Estimates, from a fitted model

# ML-estimated volume per atom [Å³]; ML-estimated Debye temperature [K]
CsB5PbS9 21.4 230
Cu6Ga21Y13 19.76 350
Sc3Ni2Ge3 16.52 420
S2F 20.9 190
Al2CuS4 (No. 14) 18.30 370
Ba3Zr2TlSn2Pd4 25.3 200
Ga4Pt 17.37 280
Tb2Nb4SbH10NO2 (No. 14) 10.64 350
CeTlHg2Se2S2 27.0 150
B4H2CrO4As 12.66 370
H16C4Se4I5N8Cl (No. 14) 16.45 170
HgSbN4O7F3 15.01 180
Cs6SrPt3Br20 34.0 110
CsTlCl4 (No. 88) 34.0 110
AgSeP2HO9 12.51 300
LiZr2Te2N 19.78 270